Predictions of a model fitted to DFT for possibly hypothetical materials:

Q: What does ML-r2SCAN with HSE06 band edges give for O vacancy in CdGeO3 [Pbca] (in the growth that favours it most) (remark: further charges may be stable)?
A: The defect formation enthalpy with the Fermi energy at midgap is -0.5 eV.

Q: What does ML-r2SCAN with HSE06 band edges give for substitutional N on the O site (NO) in bismuth gallium oxide Bi₃Ga₅O₁₂ [#230] (growth conditions most conducive to defect formation) (remark: further charges may be stable)?
A: The defect formation enthalpy with the Fermi energy at midgap is 2.2 eV.

Task: estimate the ML-r2SCAN with HSE06 band edges result for S vacancy in TiOS [P213] (in the growth that favours it most) (remark: further charges may be stable).
Answer: defect formation enthalpy with the Fermi energy at midgap 0.9 eV

Q: What does ML-r2SCAN with HSE06 band edges give for substitutional Cl on the O site (ClO) in GeO₂ [#40] (growth conditions most conducive to defect formation) (remark: further charges may be stable)?
A: The defect formation enthalpy with the Fermi energy at midgap is 0.8 eV.

Q: What does ML-r2SCAN with HSE06 band edges give for W on As's site in IrAs3 [Im-3] (in the growth that favours it most) (remark: further charges may be stable)?
A: The defect formation enthalpy with the Fermi energy at midgap is 3.4 eV.

Task: estimate the ML-r2SCAN with HSE06 band edges result for the Ru interstitial (Ruᵢ) in calcium cadmium phosphide Ca₂CdP₂ [#156] (growth conditions most conducive to defect formation) (remark: further charges may be stable).
Answer: defect formation enthalpy with the Fermi energy at midgap 2.8 eV

Task: estimate the ML-r2SCAN with HSE06 band edges result for the H interstitial (Hᵢ) in pabstite (SnBaSi₃O₉) (growth conditions most conducive to defect formation) (remark: further charges may be stable).
Answer: defect formation enthalpy with the Fermi energy at midgap 0.9 eV

Task: estimate the ML-r2SCAN with HSE06 band edges result for substitutional C on the O site (CO) in strontium zirconium oxide Sr₂Zr₃O₈ [#12] (growth conditions most conducive to defect formation) (remark: further charges may be stable).
Answer: defect formation enthalpy with the Fermi energy at midgap 3.3 eV

Task: estimate the ML-r2SCAN with HSE06 band edges result for the H interstitial (Hᵢ) in aragonite-type PrBO₃ (growth conditions most conducive to defect formation) (remark: further charges may be stable).
Answer: defect formation enthalpy with the Fermi energy at midgap 1.6 eV

Task: estimate the ML-r2SCAN with HSE06 band edges result for N on Se's site in Y2PtSe4 [C2/m] (in the growth that favours it most) (remark: further charges may be stable).
Answer: defect formation enthalpy with the Fermi energy at midgap 2.9 eV

Task: estimate the ML-r2SCAN with HSE06 band edges result for antisite Tl on the Cu sublattice (TlCu) in thallium bismuth copper sulfide TlBi₂CuS₄ [#36] (growth conditions most conducive to defect formation) (remark: further charges may be stable).
Answer: defect formation enthalpy with the Fermi energy at midgap 1.0 eV

Q: What does ML-r2SCAN with HSE06 band edges give for substitutional O on the Te site (OTe) in ruthenium telluride RuTe₂ [#58] (growth conditions most conducive to defect formation) (remark: further charges may be stable)?
A: The defect formation enthalpy with the Fermi energy at midgap is 2.9 eV.

Q: What does ML-r2SCAN+rVV10 with HSE06 band edges give for V on Sr's site in Sr2MgAs2 [Cmc21] (in the growth that favours it most) (remark: further charges may be stable)?
A: The defect formation enthalpy with the Fermi energy at midgap is 1.5 eV.

Q: What does ML-r2SCAN with HSE06 band edges give for substitutional N on the O site (NO) in BaGeO₃ [#166] (growth conditions most conducive to defect formation) (remark: further charges may be stable)?
A: The defect formation enthalpy with the Fermi energy at midgap is 2.6 eV.

Task: estimate the ML model of the study of a defect (r2SCAN, against HSE06's band edges) result for substitutional Mg on the Ga site (MgGa) in Ga₂SiS [#122] (remark: further charges may be stable).
Answer: defect formation energy E_f (E_F at midgap, most favorable chemical potentials) 1.8 eV

Q: What does ML-r2SCAN with HSE06 band edges give for Si on Al's site in AlN [P63mc] (in the growth that favours it most) (remark: further charges may be stable)?
A: The defect formation enthalpy with the Fermi energy at midgap is -0.5 eV.

Q: What does an ML model of the study of a defect (r2SCAN, against HSE06's band edges) give for Ge on N's site in MgHfN2 [I41/amd] (remark: further charges may be stable)?
A: The defect formation energy E_f (E_F at midgap, most favorable chemical potentials) is 5.3 eV.

Q: What does ML-r2SCAN with HSE06 band edges give for substitutional Ca on the Ga site (CaGa) in Ga₄CdAs₄Se [#160] (growth conditions most conducive to defect formation) (remark: further charges may be stable)?
A: The defect formation enthalpy with the Fermi energy at midgap is 1.7 eV.

Task: estimate the ML-r2SCAN with HSE06 band edges result for substitutional Cl on the O site (ClO) in magnesium hafnium oxide MgHf₂O₅ [#63] (growth conditions most conducive to defect formation) (remark: further charges may be stable).
Answer: defect formation enthalpy with the Fermi energy at midgap -0.1 eV

Task: estimate the ML model of the study of a defect (r2SCAN+rVV10, against HSE06's band edges) result for the Zn interstitial (Znᵢ) in aluminum bismuth phosphide Al₂BiP [#122] (remark: further charges may be stable).
Answer: defect formation energy E_f (E_F at midgap, most favorable chemical potentials) 2.0 eV

Q: What does ML-r2SCAN+rVV10 with HSE06 band edges give for substitutional Co on the Cd site (CoCd) in cadmium beryllium telluride CdBeTe₂ [#122] (growth conditions most conducive to defect formation) (remark: further charges may be stable)?
A: The defect formation enthalpy with the Fermi energy at midgap is 0.5 eV.

Task: estimate the ML-r2SCAN+rVV10 with HSE06 band edges result for substitutional As on the Se site (AsSe) in Ag₄Y₄Sr₄Se₈S₃O [#14] (growth conditions most conducive to defect formation) (remark: further charges may be stable).
Answer: defect formation enthalpy with the Fermi energy at midgap 1.6 eV

Task: estimate the ML-r2SCAN+rVV10 with HSE06 band edges result for substitutional F on the Te site (FTe) in ordered CdTe₀.₇₅S₀.₂₅ [#31] (growth conditions most conducive to defect formation) (remark: further charges may be stable).
Answer: defect formation enthalpy with the Fermi energy at midgap 1.1 eV

Task: estimate the ML model of the study of a defect (r2SCAN+rVV10, against HSE06's band edges, with one trapped carrier's self-interaction removed) result for interstitial S in AgGaTeSe [I212121] (remark: further charges may be stable).
Answer: defect formation energy E_f (E_F at midgap, most favorable chemical potentials) 1.6 eV

Task: estimate the ML-r2SCAN+rVV10 with HSE06 band edges result for substitutional Nb on the Hf site (NbHf) in hafnium titanium sulfide Hf₂TiS₆ [#12] (growth conditions most conducive to defect formation) (remark: further charges may be stable).
Answer: defect formation enthalpy with the Fermi energy at midgap 0.3 eV

Task: estimate the ML-r2SCAN with HSE06 band edges result for a Dy self-interstitial (Dyᵢ) in dysprosium molybdenum oxide Dy₂MoO₆ [#15] (growth conditions most conducive to defect formation) (remark: further charges may be stable).
Answer: defect formation enthalpy with the Fermi energy at midgap 1.9 eV

Q: What does ML-r2SCAN+rVV10 with HSE06 band edges give for substitutional Co on the Ti site (CoTi) in barium titanium telluride Ba₂TiTe₄ [#11] (growth conditions most conducive to defect formation) (remark: further charges may be stable)?
A: The defect formation enthalpy with the Fermi energy at midgap is 0.8 eV.

Task: estimate the ML-r2SCAN+rVV10 with HSE06 band edges result for a S vacancy (VS) in ordered GaSe₀.₅S₀.₅ [#187] (growth conditions most conducive to defect formation) (remark: further charges may be stable).
Answer: defect formation enthalpy with the Fermi energy at midgap 1.7 eV

Task: estimate the ML model of the study of a defect (r2SCAN+rVV10, against HSE06's band edges) result for the H interstitial (Hᵢ) in Ca₇Sr₄Li₂Si₄S₁₄ [#164] (remark: further charges may be stable).
Answer: defect formation energy E_f (E_F at midgap, most favorable chemical potentials) 1.1 eV

Task: estimate the ML-r2SCAN+rVV10 with HSE06 band edges result for substitutional As on the Se site (AsSe) in InGeSe₃ [#162] (growth conditions most conducive to defect formation) (remark: further charges may be stable).
Answer: defect formation enthalpy with the Fermi energy at midgap 1.1 eV

Task: estimate the ML-r2SCAN with HSE06 band edges result for antisite Be on the Ca sublattice (BeCa) in calcium europium beryllium oxide CaEu₃Be₁₂O₁₆ [#47] (growth conditions most conducive to defect formation) (remark: further charges may be stable).
Answer: defect formation enthalpy with the Fermi energy at midgap 1.3 eV

Task: estimate the ML-r2SCAN+rVV10 with HSE06 band edges result for Ge vacancy in Y3AuGeSe7 [P63] (in the growth that favours it most) (remark: further charges may be stable).
Answer: defect formation enthalpy with the Fermi energy at midgap 2.7 eV